Estimated by a model fitted to DFT

- 4H-SiC, interstitial Na next to an O interstitial: ML-predicted HSE06 fixed-charge binding energy for Na_i(+1) + O_i(0) → Na_i–O_i(+1) 0.73 eV
- polar orthorhombic HfO2, substitutional Si on the Hf site adjacent to Lu on the Hf sublattice: surrogate HSE06 fixed-charge binding energy (q = +1) 0.44 eV